{"formula": "MgCaTl₂Cl₆", "sg": "C2/m", "xc": "ML-r2SCAN+rVV10", "predicted band gap [eV]": 4.56}
{"formula": "ZnPd₄Sr₂Sb₃", "sg": "P4̄m2", "xc": "ML-DFT-r2SCAN", "predicted band gap [eV]": 0.00}